Estimates from a network trained on simulations for real and hypothetical materials (not calculations):

## melt-quenched amorphous silicon magnesium titanium oxide (Mg/(Si+Mg+Ti) = 0.37, Ti/(Si+Mg+Ti) = 0.19)
ML-r2SCAN meta-GGA results
remark: a learned potential made the glass
energy of formation per atom: -3.0 eV per atom

## Fr2Mo2OF8 (C2/c), at 300 K
ML-r2SCAN+U results
lattice thermal conductivity without isotope scattering: 0.7 W/m-K